GeSiO4 [P3121, no. 152], Zr-on-Si substitution (Zr_Si); ML-DD-RSH-CAM (remark: further charges may be stable); (0/1-) CTL above the VBM 8.31 eV
melt-quenched amorphous Cu33Hf12N7W48; ML-r2SCAN (remark: a learned potential made the glass); volumetric mass density 14.93 g/cm^3